# Surrogate-model predictions for real and hypothetical materials (not calculations)

[ML-r²SCAN+rVV10 with HSE06 band edges] monolayer GeS on Ti(10-11) (remark: this method failed a lab check): n-SBH = 1.16 eV
[ML-r²SCAN+rVV10] Cu₅GaTe₄ [I-42m], Cu–Ga exchange defect, charge: 0: ΔE for site exchange of a nearby atom pair = 0.74 eV